LaSi/Ge(111)
functional: ML-r2SCAN
interface energy: -0.30 J/m^2

Mg10Mn2V3O15 (Cm)
functional: ML-r2SCAN+U+rVV10
estimated bandgap energy: 2.34 eV

Cr4In3PtTe16(11-20) surface (P-62m)
functional: ML-r2SCAN
E_ads(O) from r2SCAN: 0.54 eV

AlNaS2(10-14) surface (R-3m), from the bulk band edges
functional: ML-r2SCAN+rVV10
IP: 5.63 eV

β-Ga2O3/β-Al1.25In0.5Ga0.25O3, (−201) orientation, at the in-plane lattice constant of β-Al1.5In0.5O3
functional: an ML model of a dielectric-dependent hybrid+SOC
remark: this method failed a lab check
VBO (first layer relative to the second layer): -0.10 eV

β-Al1.25Ga0.75O3/β-Al0.5Ga1.5O3 on β-AlGaO3(010)
functional: an ML model of a dielectric-dependent hybrid+SOC
remark: this method failed a lab check
CBO (second layer relative to the first layer): -0.86 eV

Co(0001)–phosphorene monolayer interface
functional: ML-r2SCAN+rVV10
ideal work of separation (unrelaxed): 3.27 J/m^2

melt-quenched amorphous Ti0.78Zn0.22O1.78
functional: ML-r2SCAN with HSE06's shift
remark: a learned potential made the glass; this method failed a lab check
estimated Eg (Tauc): 4.03 eV

NbOsSc2 (Cmcm)
functional: ML-r2SCAN
bulk modulus B: 122 GPa

B2Co5GeMg2 (Imm2)
functional: ML-r2SCAN
plasma energy: 2.64 eV

Al3C5Hf3 (P63/mmc)
functional: ML-PBEsol
shear modulus μ: 172 GPa

Al2Ge2Sr(101) surface (I4/mmm)
functional: ML-r2SCAN
WF: 3.55 eV

Ni2Sn (Pnma)
functional: ML-r2SCAN, quasi-harmonic to first order
direction-averaged linear expansion coefficient αL(300 K) computed with the r2SCAN functional: 14.9 ×10⁻⁶ K⁻¹

Mg0.25Cd0.75S/In0.5Ga0.5As0.25P0.75, (001) orientation, at the in-plane lattice constant of GaAs
functional: ML-HSE06+SOC
remark: this method failed a lab check
CBO (second layer relative to the first layer): 0.33 eV

Bi2InK3S6(01-15) surface (R3m)
functional: ML-r2SCAN+rVV10
E_surf: 0.47 J/m^2

BaSn0.5Ti0.5O3/BiAlO3 on SrZr0.5Sn0.5O3(001)
functional: an ML model of a dielectric-dependent hybrid+SOC
remark: this method failed a lab check
VBO (first layer relative to the second layer): -0.71 eV

Sr2Ca15Sb3Ru3 (Cccm)
functional: ML-r2SCAN
bulk modulus B: 30.6 GPa

InP0.6875As0.3125/AlSb0.9375As0.0625, (001) orientation, at the in-plane lattice constant of InAs
functional: ML-HSE06+SOC
remark: this method failed a lab check
CBO (second layer relative to the first layer): 1.07 eV

Ca2CdCr2O8·2H2O (P-1)
functional: ML-r2SCAN+U
electron effective mass: 6.5 m_0

ZrRu2/GaN(0001)
functional: ML-r2SCAN
interface energy: 0.52 J/m^2

CuGaZr (P-6m2)
functional: ML-r2SCAN+rVV10
estimated bandgap energy: 0.00 eV

Ta6Nb5W (I4/mmm)
functional: ML-r2SCAN
bulk modulus B: 197 GPa

CaMgSi (Pnma), B replacing Si (B_{Si}), in the growth that favours it most
functional: ML-r2SCAN with HSE06 band edges
remark: further charges may be stable
defect formation energy with EF halfway between the VBM and CBM: 1.66 eV

Ca2ZrIr4Si3 (P-4m2)
functional: ML-r2SCAN
plasma energy: 3.08 eV